# Properties predicted by machine learning for known or invented materials

ML-r²SCAN predicts that BaSn$_{2}$S$_{3}$ (P$\bar{4}$m2, no. 115) has a predicted band gap of 0.94 eV. ML-HSE gives the (001) RbNaMgCl$_{4}$ surface (P2$_{1}$/c, no. 14) (from the bulk band edges) an ionization potential of 7.37 eV. ML-r²SCAN gives the neutral V$_{As}$ defect in Y$_{4}$Hf$_{3}$As$_{5}$ (I4/mmm, no. 139) (As-rich limit) a formation energy of 4.19 eV. ML-r²SCAN+rVV10 with HSE06 band edges predicts that a cubic gallium antimonide (110)/rhombohedral lithium tantalate (11$\bar{2}$0) heterostructure has a valence offset (film less substrate) of 4.39 eV. ML-r²SCAN predicts that dilute-limit P incorporation in iridium (Fm$\bar{3}$m, no. 225) has a heat of solution from its element of 1.24 eV. ML-r²SCAN+rVV10 predicts that the cadmium(0001)–strontium hafnate (001) (orthorhombic perovskite type) interface (remark: this method failed a lab check) has a work of separation of 0.68 J/m². ML-r²SCAN+U+rVV10 predicts that CuSeO4 (Pnma) has a bulk modulus of 69 GPa. ML-r²SCAN+rVV10 gives the ML molybdenum disulfide/vanadium disulfide interface a unrelaxed work of separation of 0.33 J/m². ML-r²SCAN+rVV10 predicts that the zinc(0001)–titanium disilicide (010) (C49 structure) interface (remark: this method failed a lab check) has a work of separation of 1.81 J/m². ML-RPBE gives the (111) surface of MgCo2 (Fd-3m) an adsorption energy of C by RPBE of 1.90 eV. ML-r²SCAN+rVV10 gives hexagonal sodium phosphide (10$\bar{1}$0)/rhombohedral RbTbSe$_{2}$(10$\bar{1}$1) (remark: this method failed a lab check) a work of separation of 0.49 J/m². ML-r²SCAN gives glassy SiO$_{2}$-SnO$_{2}$-In$_{2}$O$_{3}$ (molar ratio 57.1:33:9.9) (remark: a learned potential made the glass) a static dielectric constant of 8.2.